Predictions of a model fitted to DFT for real and hypothetical materials:

[ML-DFT (r2SCAN)] MoRu/Al₂O₃, interfacial oxygen 4.5 nm⁻² (remark: a learned potential made the glass; this method failed a lab check): effective work function of the metal on the dielectric = 4.78 eV
[ML-r2SCAN with HSE06 band edges] NbPtSi/ZnS(001) interface (remark: this method failed a lab check): electron injection barrier = 1.36 eV
[ML-DFT (r2SCAN)] Sr₆MgZr(BO₃)₆ (R3̄): effective hole mass = 11.7 m0
[ML-r2SCAN+rVV10] ScHCl bilayer (remark: this method failed a lab check): ideal work of separation = 0.232 J m⁻²
[ML-DFT (r2SCAN)] SrGe2P2 (P42mc): static dielectric constant ε0 = 19.1
[ML-DD-RSH-CAM] SiN (Pbca), N-site vacancy (remark: further charges may be stable): (0/+1) CTL above the VBM = 2.87 eV
[ML-r2SCAN, quasi-harmonic to first order] HfZrCu6 (Pmm2): r²SCAN orientation-averaged coefficient of linear thermal expansion at 300 K = 12.5 ppm/K
[ML-DFT (r2SCAN)] ordered K₄.₅Rb₁.₅MgSe₄ (P3), (0001) surface: ionization potential (IP) = 2.90 eV
[ML-DFT (r2SCAN)] intermetallic CaAlInZr (Amm2): shear modulus = 37.8 GPa
[ML-hybrid DFT (HSE06)] Ca4HfO6 (R-3c), K on Ca's site (remark: further charges may be stable): (-1/0) CTL above the VBM = 0.62 eV
[ML-r2SCAN+rVV10] glassy ZnO-GeO₂-WO₃ (molar ratio 66:21:13) (remark: a learned potential made the glass): ρ = 5.61 g/cm³
[an ML model of the study of adsorption in HSE06+D4 (starting from r2SCAN's structures)] Ba₅Be₄P (barium beryllium phosphide) (R3̄m), (0001) surface: E_ads(C) from HSE06+D4 = 3.19 eV
[ML-DFT (r2SCAN)] intermetallic Li₆AlCu₃ (P3̄m1): room-temperature resistivity = 12.5 uOhm cm
[an ML model of a dielectric-dependent hybrid + spin-orbit coupling] interface of β-Ga₂O₃ with β-AlInₓGa₁₋ₓO₃ (x = 0.25), pseudomorphic on β-Al₀.₂₅In₀.₂₅Ga₁.₅O₃(010) (remark: this method failed a lab check): barrier height for holes going from β-Ga₂O₃ to β-AlIn₀.₂₅Ga₀.₇₅O₃ = 0.09 eV
[ML-r2SCAN+rVV10] glassy Hf₀.₇₄Si₀.₂₆O₁.₇₇N₀.₁₅ (remark: a learned potential made the glass): E-modulus = 130 GPa
[ML-r2SCAN+rVV10] Ho₃Cr₂Rh₃N₂O₁₁ (Pnma), temperature: 300: average LTC at 300 K excluding isotope scattering, from r2SCAN Boltzmann transport calculations = 6.7 W m-1 K-1